# Surrogate-model predictions

ML-r²SCAN+rVV10 with HSE06 band edges run on monolayer PbI2 on Au(100) (remark: this method failed a lab check) finished: electron barrier = 0.24 eV
ML-r²SCAN+rVV10 with HSE06 band edges run on MoSi2N4 monolayer/Sb(0001) (remark: this method failed a lab check) finished: electron barrier = 0.59 eV
ML-r²SCAN+rVV10 with HSE06 band edges run on WSi2N4 monolayer/Td-MoTe2 (remark: this method failed a lab check) finished: electron barrier = 1.68 eV
ML-r²SCAN+rVV10 with HSE06 band edges run on ZrS3 monolayer/As(0001) (remark: this method failed a lab check) finished: electron barrier = 0.16 eV
ML-r²SCAN+rVV10 with HSE06 band edges run on PbI2 monolayer/Co(0001) (remark: this method failed a lab check) finished: electron barrier = -0.04 eV
ML-r²SCAN+rVV10 with HSE06 band edges run on monolayer SnSe on TiTe2 (remark: this method failed a lab check) finished: electron barrier = 1.42 eV
ML-r²SCAN+rVV10 with HSE06 band edges run on MoS2 monolayer/Pt(111) (remark: this method failed a lab check) finished: electron barrier = 0.88 eV
ML-r²SCAN+rVV10 with HSE06 band edges run on MoSSe monolayer (Se side down)/TiSe2 (remark: this method failed a lab check) finished: electron barrier = 1.67 eV